Estimated by a model fitted to DFT

Ibam V6Si5(011) on top of Fm-3m Pd(110)
functional: ML-estimated r²SCAN+rVV10
separation work: 4.5 J/m2

P21/c Pd7Se2(10-1) on top of Im-3m Cr(100)
functional: ML-estimated r²SCAN+rVV10
separation work: 3.4 J/m2

Pm-3m Fe4N(110) on Fm-3m Co(100)
functional: ML-estimated r²SCAN+rVV10
separation work: 4.7 J/m2

Pm-3n W(111) on Pm-3m CoGa(111)
functional: ML-estimated r²SCAN+rVV10
separation work: 6.5 J/m2

Pt(111)/HfSi2(101) (C49 type) stack
functional: ML-estimated r²SCAN+rVV10
remark: this method has passed no lab check, and failed one on pairs that react
ideal work of separation (W_sep): 4.3 J/m2

I4/mmm NbPd3(112) on top of P63/mmc Co(0001)
functional: ML-estimated r²SCAN+rVV10
separation work: 4 J/m2

F-43m GaAs(110) on Pbca PdSe2(001)
functional: ML-estimated r²SCAN+rVV10
separation work: 0.4 J/m2

P4/mmm NbRu(110) on top of Pnma NiGe(011)
functional: ML-estimated r²SCAN+rVV10
separation work: 3.7 J/m2

Pm-3m NbIr3(110) on top of R-3m RbNdO2(10-14)
functional: ML-estimated r²SCAN+rVV10
remark: this method failed a lab check: work of separation
separation work: 1.5 J/m2

P41212 Ti5Si4(001) on top of P21/c Ag2SiS3(001)
functional: ML-estimated r²SCAN+rVV10
remark: this method failed a lab check: work of separation
separation work: 1.9 J/m2

P3121 GaPO4(10-12) on top of Fm-3m SrCl2(110)
functional: ML-estimated r²SCAN+rVV10
separation work: 1.2 J/m2

P21/c La2SiO5(100) on top of R-3 BaSnF6(10-10)
functional: ML-estimated r²SCAN+rVV10
separation work: 0.5 J/m2

I4/mcm Ta5Ge3(110) on top of Pm-3m FeNi3(100)
functional: ML-estimated r²SCAN+rVV10
separation work: 5.1 J/m2

I-4 Zr3Te(100) on top of P4/nmm Ba2OTe(001)
functional: ML-estimated r²SCAN+rVV10
remark: this method failed a lab check: work of separation
separation work: 0.9 J/m2

Fm-3m RbI(100) on top of P2/c ScTaO4(110)
functional: ML-estimated r²SCAN+rVV10
separation work: 0.3 J/m2

P-31c Ti3O(0001) on top of P6/mmm LaGa2(0001)
functional: ML-estimated r²SCAN+rVV10
separation work: 3.4 J/m2

Pmmn Ag3Sn(001) on top of P63/mmc Ti2InN(10-10)
functional: ML-estimated r²SCAN+rVV10
separation work: 1.6 J/m2

I4/mmm TiAl3(112) on top of Im-3m W(110)
functional: ML-estimated r²SCAN+rVV10
separation work: 4.9 J/m2

I4/mcm Cr5B3(112) on P-3m1 TiS2(0001)
functional: ML-estimated r²SCAN+rVV10
remark: this method failed a lab check: work of separation
separation work: 2.2 J/m2

I-42d AgGaS2(110) on F-43m GaP(110)
functional: ML-estimated r²SCAN+rVV10
separation work: 0.9 J/m2

Fm-3m Ir(110) on R-3c Ni3C(10-14)
functional: ML-estimated r²SCAN+rVV10
separation work: 5.5 J/m2

P-43m Cu3TaS4(110) on P21/c La2Si2O7(011)
functional: ML-estimated r²SCAN+rVV10
separation work: 1 J/m2

Fm-3m Al(111) on top of R-3m Pt2Te3(0001)
functional: ML-estimated r²SCAN+rVV10
separation work: 0.7 J/m2

Pt(001)/NiGe(011) (MnP type) stack
functional: ML-estimated r²SCAN+rVV10
remark: this method has passed no lab check, and failed one on pairs that react
ideal work of separation (W_sep): 3.7 J/m2